Neural-network predictions for materials that may not exist (not calculations)

[ML-r²SCAN] MnAu6Cu [No. 225], neutral manganese-site vacancy, Mn-rich regime: ΔE_f = 1.07 eV
[ML-r²SCAN] PtAl [No. 221], neutral aluminum-site vacancy, Al-rich regime: ΔE_f = 0.98 eV
[ML-r²SCAN] NbIn4IrO10 [No. 1], neutral oxygen-site vacancy, O-rich regime: ΔE_f = 3.60 eV
[ML-r²SCAN+rVV10] Li2ZnSiTe4 [No. 82], neutral lithium-site vacancy, Li-rich regime: ΔE_f = 2.42 eV